Nb2Rh in Cm
functional: ML-r²SCAN
αV/3 at 300 K: 7.1 10⁻⁶/K

orthorhombic TaCs3Te2Se2 in Pnma, temperature: 300
functional: ML-r2SCAN+rVV10
κL (avg., isotopically pure, 300 K, r2SCAN-BTE): 0.240 W/m·K

cubic Ca3BiN(110) on top of tetragonal Si3Ge(110) [diamond structure (100)]
functional: ML-r2SCAN+rVV10
remark: this method failed a lab check
work of separation per unit area: 1.52 J/m^2

orthorhombic scandium monosilicide (010)/α-Mg3Sb2(10-11) interface
functional: ML-r2SCAN+rVV10 with HSE06 band edges
remark: this method failed a lab check
n-type SBH: -0.02 eV

rhombohedral TaHf10CoBa12O36 in R3m
functional: ML-r2SCAN+rVV10
hole eff. mass: 8.3 m0

Ge0.33P0.06Te0.31Se0.3 glass
functional: ML-r2SCAN+rVV10
remark: a learned potential made the glass
energy of formation ΔEf: -0.03 eV atom⁻¹

K0.38Ga0.17Se0.45 glass
functional: ML-r2SCAN+rVV10
remark: a learned potential made the glass
Young's modulus: 23.1 GPa

Ba2Y(CO3)2F3 in Pbcn, Pm on Y's site
functional: ML-r2SCAN with HSE06 band edges
remark: further charges may be stable; 4f levels left out
acceptor level (−/0) above Ev: 6.48 eV

tetragonal Ga2Cu2Sm in P4/nmm, (112)-oriented surface
functional: ML-r²SCAN
r2SCAN-calculated adsorption energy E_ads for NH3: -1.01 eV

C49 zirconium disilicide (021)/hexagonal magnesium telluride (10-10) interface
functional: ML-r2SCAN+rVV10 with HSE06 band edges
remark: this method failed a lab check
n-type SBH: 1.64 eV

Ca2Cu4GeP3 in R3m
functional: ML-r²SCAN
predicted energy gap: 0.00 eV

tetragonal Si3Bi2RhW6 in I4/mcm, (332)-oriented surface
functional: ML-RPBE
ΔE_H (RPBE): -0.43 eV

rhombohedral B24As3P in R3m, (0001)-oriented surface
functional: ML-r2SCAN+rVV10
specific surface energy: 2.95 J/m^2

non-crystalline La-Ta-Bi-O (cation ratio La:Ta:Bi = 57:32:11)
functional: ML-r2SCAN+rVV10
remark: a learned potential made the glass
ρ: 7.21 g/cc

rhombohedral ordered KErTe1.5Se0.5 in R-3m, interstitial K
functional: ML-r2SCAN+rVV10 with HSE06 band edges
remark: further charges may be stable; 4f levels left out
donor level (0/+) above Ev: 1.81 eV

triclinic Hg2CaO3 in P-1
functional: ML-r²SCAN
heat of formation: -1.38 eV atom⁻¹

Mg6IrO8 in Fm-3m
functional: ML-r²SCAN
αV/3 at 300 K: 10.2 10⁻⁶/K

monoclinic Sn5Pb6O15 in C2, Cu interstitial
functional: ML-DD-RSH-CAM
remark: further charges may be stable
donor level (0/+) above Ev: 2.50 eV

ruthenium(0001)/1L-GaTe
functional: ML-r2SCAN+rVV10 with HSE06 band edges
remark: this method failed a lab check
n-type SBH: 0.75 eV

orthorhombic In3Hf2Mg in Cmmm, (221)-oriented surface
functional: ML-r²SCAN
specific surface energy: 1.19 J/m^2

monoclinic HgSO4·3H2O in Cc, at a temperature of 300 K
functional: ML-r2SCAN+rVV10
isotopically pure κph: 1.05 W/m·K

hexagonal Ga2Nb3Ca in P6/mmm
functional: ML-r2SCAN+rVV10, quasi-harmonic to first order
mean linear thermal expansion coefficient at 300 K from r2SCAN: 8.4 10⁻⁶/K

CdMg2Se3 in Imm2, temperature: 300
functional: ML-r2SCAN+rVV10
κL (avg., isotopically pure, 300 K, r2SCAN-BTE): 7.5 W/m·K

VSn2–aluminum phosphide (001) interface
functional: ML-r²SCAN
interfacial energy: 0.98 J/m^2